Within ML-r²SCAN, MnCaGe (space group P4/nmm) is found to have an αV/3 at 300 K of 14.3 ppm/°C. RhCuGaZn4O6 (space group P21/c) was studied in ML-r²SCAN, where its estimated band gap equals 0.00 eV.